Formula, Symmetry, Method, Unscreened plasma energy of free electrons [eV]
In3GaTc7Ni9W2, Pmm2, ML-r²SCAN, 2.82
CaTi4Si2, "P4_2/mnm, no. 136", ML-r²SCAN, 2.19
Sr2Cu2ZnAl, Ibam, ML-r²SCAN, 4.39
Ba4AuIn3, "P4/mmm, no. 123", ML-r²SCAN, 3.74
Ca3La3Mg4Cu2, R-3m, ML-r²SCAN, 2.55
La2ZrSc, C2/m, ML-r²SCAN, 3.18
Nb2Fe3As, "P6_3/mmc, no. 194", ML-r²SCAN, 2.23
Hf2U6Ti11N6, "Pmmm, no. 47", ML-r²SCAN, 2.35
Mn2Ni6GaGe, "R-3m, no. 166", ML-r²SCAN, 4.38
Ir4AlB3, Pmmm, ML-r²SCAN, 4.93
Ti6InAl5, "Immm, no. 71", ML-r²SCAN, 3.77
CaZn6Se2, "P4/mmm, no. 123", ML-r²SCAN, 5.05
VNi2SnTeSe, "P2_1/m, no. 11", ML-r2SCAN+rVV10, 2.19
Ni3Pt5, P4mm, ML-r²SCAN, 6.22
GdScAs, "I4/mmm, no. 139", ML-r²SCAN, 2.85
CaPtCuGa, "Pmmm, no. 47", ML-r²SCAN, 5.93
Ti2Ta2NbC5, R3m, ML-r²SCAN, 5.60
Ba2Sn3Bi2, C2/m, ML-r2SCAN+rVV10, 3.62
La6SbP2Te3, C2/m, ML-r2SCAN+rVV10, 2.69
Mg5Si6Cu, "Immm, no. 71", ML-r²SCAN, 5.82
Y14Zn6Ga21Cu8Au30, "P-4m2, no. 115", ML-r²SCAN, 4.52
Sr2Pt3Sb2, C2/m, ML-r²SCAN, 3.59
VPt5Al, "P4/mmm, no. 123", ML-r²SCAN, 4.24
Ti2Pt3Ag, Pmc21, ML-r²SCAN, 2.93
Mg3NiPd2Ga3, "P-62m, no. 189", ML-r²SCAN, 5.39
YPt6Sn2, "P4/mmm, no. 123", ML-r²SCAN, 3.69
TbMgIn3Ga2, "C2, no. 5", ML-r²SCAN, 4.63
SrCu2Ti, "R-3m, no. 166", ML-r²SCAN, 3.35
YLaCoFe3, "Fmmm, no. 69", ML-r²SCAN, 2.39
AcTa4Si2B6W6, R-3m, ML-r²SCAN, 3.12
SrLa3In4, "P4/mmm, no. 123", ML-r²SCAN, 3.43
NpV4Mo2SeS12, C2, ML-r2SCAN+rVV10, 0.93